Calculated results with some random noise added

m-HfO$_{2}$, Nb on the Hf site complexed with Mg on the Hf site by approximate HSE => (3-/2-) CTL above the VBM 5.7 eV